melt-quenched amorphous Mo21B17P62 / ML-r²SCAN (remark: a learned potential made the glass) / formation energy -0.16 eV/atom
melt-quenched amorphous (ZnO)0.84(SiO2)0.16 / ML-r2SCAN+rVV10 (remark: a learned potential made the glass) / formation energy -1.87 eV/atom
melt-quenched amorphous Y82As3Se15 / ML-r2SCAN+rVV10 (remark: a learned potential made the glass) / formation energy -0.54 eV/atom
melt-quenched amorphous (ZnO)0.627(In2O3)0.133(WO3)0.169(Ga2O3)0.072 / ML-r2SCAN+rVV10 (remark: a learned potential made the glass) / formation energy -1.82 eV/atom
melt-quenched amorphous (In2O3)0.46(WO3)0.365(MgO)0.175 / ML-r2SCAN+rVV10 (remark: a learned potential made the glass) / formation energy -2.06 eV/atom
amorphous Si89Ni11 oxynitride with 35% N / ML-r2SCAN+rVV10 (remark: a learned potential made the glass) / formation energy -2.12 eV/atom
amorphous Al59Zr26Y10La5 oxynitride with 40% N / ML-r2SCAN+rVV10 (remark: a learned potential made the glass) / formation energy -2.60 eV/atom
melt-quenched amorphous (In2O3)0.328(Ta2O5)0.234(SnO2)0.438 / ML-r2SCAN+rVV10 (remark: a learned potential made the glass) / formation energy -2.22 eV/atom
melt-quenched amorphous Si0.79Ti0.21O1.556N0.296 / ML-r2SCAN+rVV10 (remark: a learned potential made the glass) / formation energy -2.66 eV/atom
melt-quenched amorphous Si0.87Al0.13O0.414N1.014 / ML-r2SCAN+rVV10 (remark: a learned potential made the glass) / formation energy -1.58 eV/atom
melt-quenched amorphous Mg0.58Zr0.42O0.725N0.463 / ML-r2SCAN+rVV10 (remark: a learned potential made the glass) / formation energy -2.44 eV/atom
melt-quenched amorphous Al0.46Zr0.45Nb0.09O0.815N0.667 / ML-r2SCAN+rVV10 (remark: a learned potential made the glass) / formation energy -2.48 eV/atom
melt-quenched amorphous (ZnO)0.568(GeO2)0.339(Ga2O3)0.093 / ML-r2SCAN+rVV10 (remark: a learned potential made the glass) / formation energy -1.72 eV/atom
melt-quenched amorphous (B2O3)0.336(Al2O3)0.254(SrO)0.361(P2O5)0.049 / ML-r2SCAN+rVV10 (remark: a learned potential made the glass) / formation energy -2.98 eV/atom
amorphous Sn69Si31 oxide / ML-r2SCAN+rVV10 (remark: a learned potential made the glass) / formation energy -2.06 eV/atom
melt-quenched amorphous Lu0.52B0.48O0.6N0.6 / ML-r2SCAN+rVV10 (remark: a learned potential made the glass) / formation energy -2.28 eV/atom
melt-quenched amorphous Zr0.72Pb0.28O0.545N0.784 / ML-r2SCAN+rVV10 (remark: a learned potential made the glass) / formation energy -2.07 eV/atom
amorphous La44Ti32Zr24 oxide / ML-r2SCAN+rVV10 (remark: a learned potential made the glass) / formation energy -3.65 eV/atom
a-Zr81W19 / ML-r²SCAN (remark: a learned potential made the glass) / formation energy 0.18 eV/atom
amorphous Ta66Hf26Ti8 oxide / ML-r2SCAN+rVV10 (remark: a learned potential made the glass) / formation energy -3.21 eV/atom
melt-quenched amorphous Al0.65B0.35O0.797N0.468 / ML-r2SCAN+rVV10 (remark: a learned potential made the glass) / formation energy -2.26 eV/atom
melt-quenched amorphous (ZnO)0.573(SnO2)0.303(La2O3)0.062(In2O3)0.062 / ML-r2SCAN+rVV10 (remark: a learned potential made the glass) / formation energy -1.91 eV/atom
melt-quenched amorphous (Sc2O3)0.681(HfO2)0.23(Lu2O3)0.088 / ML-r2SCAN+rVV10 (remark: a learned potential made the glass) / formation energy -3.77 eV/atom
melt-quenched amorphous Ge18Te13Se37S32 / ML-r2SCAN+rVV10 (remark: a learned potential made the glass) / formation energy -0.10 eV/atom